Approximate values from a learned model for materials that may not exist (not first-principles results):

Cs4SmPt2Br15 in Fm-3m, no. 225 by ML-r2SCAN and r2SCAN+rVV10 -> electronic part of the relative permittivity (ε_el) 3.9
K4NaLi7Al4F24 in R3, no. 146 by ML-r2SCAN -> electronic part of the relative permittivity (ε_el) 1.9